Machine-learning estimates, not calculations

| compound | theory | remark | interfacial work of separation [J/m2] |
|---|---|---|---|
| FeB-type TiB(101)/B3 BeTe(110) stack | surrogate r2SCAN+rVV10 | this method failed a lab check: work of separation | 1.9 |
| Fm-3m ThSe(100) on Fm-3m SrO(100) | surrogate r2SCAN+rVV10 | this method failed a lab check: work of separation | 0.5 |
| face-centered cubic Ac(110)/orthorhombic InGaN$_{2}$(100) [wurtzite (11-20)] stack | surrogate r2SCAN+rVV10 | this method failed a lab check: work of separation | 2.56 |
| orthorhombic ZnAs(010)/cubic LiBr(110) stack | surrogate r2SCAN+rVV10 | - | 0.3 |